Crystal & Symmetry & Method & ε$_{s}$ \\
\hline
rhombohedral HgSr$_{2}$O$_{3}$ & R-3m, #166 & ML-r²SCAN & 8.7 \\
orthorhombic HoFeO$_{3}$ & Pnma, #62 & ML-r2SCAN+U and HSE06 & 23.5 \\